Source of all values: a machine-learned model estimating the named method's output, not calculations or measurements. Some random noise has been added.

In the estimated HSE06 description of a vacancy with four Al on neighbouring lattice sites in Ge with a single W interstitial attached, the interstitial trapping energy (energy before capture minus energy after, neutral charge states throughout) is about 2.80 eV.
For a system consisting of PtSi on Ge(111) with an extra Hf atom between lattice sites at the interface (remark: an idealized interface), the estimated r2SCAN dopant segregation energy (positive if the dopant prefers the semiconductor interior to every interface site) is about -3.4 eV.
The estimated r²SCAN+rVV10 result for the work of separation after relaxation of Ta2O5(111) covered first with Si at a dose of 9.0e14 cm^-2 and then with Cr(110) (remark: this method failed a lab check: a work of adhesion's change between two substrates) is 1.0 J m-2.
This section concerns a pair made of an Ag interstitial defect and a Zn interstitial defect in cuprite Cu2O, whose binding energy (positive if they attract) (between neutral defects) in estimated HSE06 is 1.8 eV.
In estimated r2SCAN, the segregation energy (best interface site versus semiconductor bulk, negative values favour pile-up) associated with the Ta interstitial sitting between the PtSn2 film and the Si(100) surface (remark: an idealized interface) is about -1.3 eV.
Going by estimated HSE06, the binding energy (separated minus paired, all defects neutral) for the S monovacancy paired with B substituting for Mo at nearest-neighbour distance in 1L MoS2 should be about 2.5 eV.
Density functional theory with estimated r²SCAN+rVV10 puts the relaxed adhesion energy (work per area to split the interface, minimized over which surface keeps the impurity) for Bi(0001) on rutile-structured SiO2(110) with an amount of F equivalent to 2.43 ML trapped beneath the film (remark: this method failed a lab check: a work of adhesion's change between two substrates) at 1.2 J m-2.
The predicted relaxed adhesion energy (work per area to split the interface, minimized over which surface keeps the impurity) for the interface between In(101) and MoB2(10-14) containing a sheet density of 9.6e14 Ti atoms per cm² (remark: this method has passed no lab check, and failed one on pairs that react), using estimated r²SCAN+rVV10, is 3.30 J m-2.
The table lists the estimated r²SCAN+rVV10 work of separation after relaxation for Pd(001) bonded to CdF2(111) with C at a coverage of 0.40 ML in between (remark: this method failed a lab check: a work of adhesion's change between two substrates) as 0.72 J m-2.
When Rh(001) deposited over 0.45 ML of B on rutile-structured TiO2(110) (remark: not checked against measurements) is treated with estimated r2SCAN, the work of separation (relaxed separated slabs minus the joined interface, per unit area, with the impurity on its preferred side) is 1.02 J m-2.
Evaluating the neutral-interstitial binding energy for a dopant-vacancy complex of composition SV in Ge after capturing an interstitial O atom with estimated HSE06 gives about 2.0 eV.
Note that the estimated HSE06 binding energy (positive if they attract) (between neutral defects) for Au on Ti's site next to Sb on O's site in tetragonal SrTiO3 (I4/mcm) is 4.3 eV.
The segregation energy (final minus initial energy as the dopant leaves the semiconductor interior for the best interface site) for In occupying one Si site at the junction of Ru and Si(110) (remark: an idealized interface), according to estimated r2SCAN, is -1.2 eV.
What does estimated r2SCAN give for the best-site segregation energy of Zn substituting for Si located at the Si(111)/Mo3Ge (A15) boundary (remark: an idealized interface)? -2.18 eV.
With estimated r2SCAN, the work of separation after relaxation for Ni(001) deposited over N at 13.4 atoms per nm² on LiF(110) (remark: not checked against measurements) is 0.1 J m-2.
Here the neutral-interstitial binding energy for the vacancy-centred Mg2V cluster in diamond-cubic Ge with an interstitial N atom attached is given by estimated HSE06 as 4.3 eV.
Evaluating the relaxed work of adhesion for Sn(100) in contact with SnO2(101) across an interface containing Cl at a coverage of 1.25 ML (remark: not checked against measurements) with estimated r2SCAN gives 0.1 J m-2.
The estimated HSE06 number for the E_b (neutral defects, positive = bound) of Va_In-Au_In in ZB indium(III) phosphide is 0.0 eV.
